Estimated by a model fitted to DFT

| Formula | Symmetry | System | Method | Result |
|---|---|---|---|---|
| ZB gallium monoarsenide | - | Si_As–Fe_i pair | ML-predicted HSE | binding energy (Si_As⁻¹ + Fe_i⁺¹ -> (Si_As–Fe_i)⁰, > 0 is attractive) 0.52 eV |
| monoclinic hafnium(IV) oxide | P2_1/c, No. 14 | Fe_i–O_i pair | ML-predicted HSE | binding energy (neutral defects, > 0 is attractive) 2.69 eV |
| wurtzite GaN | P63mc | Fe on Ga's site next to interstitial Ga | ML-HSE | binding energy (neutral defects, > 0 is attractive) 2.39 eV |
| monoclinic zirconium(IV) oxide | - | P_O–V_Zr pair | surrogate HSE | binding energy (neutral defects, > 0 is attractive) 7.16 eV |
| wurtzite zinc monoxide | P6_3mc, No. 186 | Cd_Zn–P_O pair | ML-estimated HSE | binding energy (Fermi level at the conduction band minimum, > 0 is attractive) 0.06 eV |
| 2H-MoS2 | P63/mmc | Hf on Mo's site next to interstitial Fe | estimated HSE | binding energy (Fermi level at the conduction band minimum, > 0 is attractive) 0.93 eV |
| c-elemental silicon | - | Sb_Si–W_Si pair | ML-HSE | binding energy (Sb_Si⁺¹ + W_Si⁺¹ -> (Sb_Si–W_Si)⁺², > 0 is attractive) -0.29 eV |
| germanium-I | - | Al_Ge–Zn_Ge pair | ML-predicted HSE | binding energy (Fermi level at the valence band maximum, > 0 is attractive) -0.13 eV |
| 4H-SiC | P63mc | Ge on Si's site next to Hf on Si's site | estimated HSE | binding energy (Fermi level at the conduction band minimum, > 0 is attractive) -0.06 eV |
| zincblende SiGe | - | pair made of a N-on-Ge substitution and a vanadium-on-Si substitution, chemically ordered alloy | surrogate HSE | binding energy (Fermi level at the conduction band minimum, > 0 is attractive) 0.81 eV |
| cubic diindium trioxide | - | Cd_In–Mg_In pair | surrogate HSE | binding energy (Cd_In⁰ + Mg_In⁰ -> (Cd_In–Mg_In)⁰, > 0 is attractive) 1.02 eV |
| monoclinic gallium sesquioxide | - | In_Ga–La_Ga pair | surrogate HSE | binding energy (In_Ga⁰ + La_Ga⁺¹ -> (In_Ga–La_Ga)⁺¹, > 0 is attractive) 0.01 eV |
| sinoite (disilicon dinitride oxide) | - | Ba_Si–F_O pair | ML-estimated HSE | binding energy (Ba_Si⁺¹ + F_O⁺¹ -> (Ba_Si–F_O)⁺², > 0 is attractive) 1.23 eV |
| wurtzite AlN | P63mc | Sn on Al's site next to Ti on Al's site | estimated HSE | binding energy (Sn_Al⁰ + Ti_Al⁰ -> (Sn_Al–Ti_Al)⁰, > 0 is attractive) 0.66 eV |
| α-aluminum(III) oxide | R-3c, No. 167 | Fe_Al–Mn_Al pair | ML-estimated HSE | binding energy (neutral defects, > 0 is attractive) 0.34 eV |
| hexagonal boron nitride | - | W_B–Li_i pair | estimated HSE | binding energy (Fermi level at the conduction band minimum, > 0 is attractive) 2.09 eV |
| quartz (silicon(IV) oxide) | P3_221, No. 154 | Al_Si–Cr_i pair | ML-HSE | binding energy (Al_Si⁻¹ + Cr_i⁺¹ -> (Al_Si–Cr_i)⁰, > 0 is attractive) 1.41 eV |
| B1 magnesium monoxide | - | V_Mg–V_O pair | surrogate HSE | binding energy (neutral defects, > 0 is attractive) 7.04 eV |
| zincblende gallium monophosphide | F-43m, No. 216 | Si_Ga–Zr_Ga pair | ML-HSE | binding energy (Si_Ga⁺¹ + Zr_Ga⁰ -> (Si_Ga–Zr_Ga)⁺¹, > 0 is attractive) 0.09 eV |
| HfZrO4 | Pc | Be on Hf's site next to F on O's site, an ordered alloy | estimated HSE | binding energy (Be_Hf⁻² + F_O⁺¹ -> (Be_Hf–F_O)⁻¹, > 0 is attractive) 1.02 eV |
| quartz-type germanium(IV) oxide | - | F_O–La_Ge pair | ML-estimated HSE | binding energy (Fermi level at the host's own trapped hole's level, > 0 is attractive) 0.36 eV |